Surrogate-model predictions

Calculations on interstitial Cr next to interstitial Cu in monoclinic HfO2 in P21/c with ML-HSE (remark: shallow levels aren't counted) yield a transition level (6+/5+) below Ec of 5.02 eV.
With surrogate HSE, we obtain for Zn on Si's site next to interstitial Cu in alpha-quartz SiO2 in P3221 (remark: shallow levels aren't counted) a donor level (1+/0) below Ec of 5.53 eV.
Calculations on a Ta–N defect pair (Ta_Hf–N_i) in ordered Hf0.5Zr0.5O2 in Pc, #7 (modeled as an ordered alloy) with ML-predicted HSE (remark: shallow levels aren't counted) yield a triple donor level (3+/2+) below Ec of 3.84 eV.
Calculations on a C–H defect pair (C_O–H_i) in rutile SnO2 in P42/mnm, #136 with ML-estimated HSE (remark: shallow levels aren't counted) yield a transition level (5+/3+) below Ec of 1.87 eV.
With estimated HSE, we obtain for Si on O's site next to interstitial Na in monoclinic ZrO2 in P21/c (remark: shallow levels aren't counted) a transition level (5+/3+) below Ec of 2.53 eV.
Calculations on a Mg–Li defect pair (Mg_Ge–Li_i) in tetragonal GeO2 with ML-HSE (remark: shallow levels aren't counted) yield an acceptor level (0/1-) below Ec of 2.99 eV.
With ML-estimated HSE, we obtain for a Nb–Ti defect pair (Nb_Ga–Ti_Ga) in wurtzite GaN (remark: shallow levels aren't counted) a double donor level (2+/1+) below Ec of 1.09 eV.
Calculations on a Be–Fe defect pair (Be_i–Fe_i) in Si-I with estimated HSE (remark: shallow levels aren't counted) yield a donor level (1+/0) below Ec of 0.29 eV.
With ML-estimated HSE, we obtain for a Ti–Ti defect pair (Ti_Si–Ti_Si) in 4H-SiC in P63mc, #186 (remark: shallow levels aren't counted) an acceptor level (0/1-) below Ec of 0.29 eV.
Calculations on a Cr–H defect pair (Cr_i–H_i) in alpha-Al2O3 in R-3c, #167 with ML-estimated HSE (remark: shallow levels aren't counted) yield an acceptor level (0/1-) below Ec of 1.76 eV.